Machine-learning estimates, not calculations

Calculations on interstitial F next to interstitial Ni in polar orthorhombic HfO2 [Pca21] with ML-HSE06 (remark: shallow levels aren't counted) yield a -1/-3 level relative to the VBM of 5.45 eV.

Calculations on K_C–V_C pair, q = -1 in SiC [F-43m] (3C) with ML-predicted HSE06 yield a hopping barrier for long-range diffusion of 5.14 eV.